Surrogate-model predictions for known or invented materials.

We ran ML-DFT (r2SCAN) on Hf2Co4Au3 [Ama2] and found that its formation energy is -0.23 eV/atom. We ran ML-r²SCAN+D3 on amorphous Si10Ga10As4S76 (remark: a learned potential made the glass) and found that its formation energy is -0.29 eV/atom. When Al(111) on ZrO2(210) (polar orthorhombic hafnia structure) is calculated with ML-r²SCAN+rVV10 with HSE06 band edges, the electron barrier is 1.32 eV. We ran ML-DFT (r2SCAN) on crystalline Ru3Mn on amorphous HfO2 with 2 O/nm² between them (remark: a learned potential made the glass) and found that its unrelaxed work of separation is 1.90 J/m².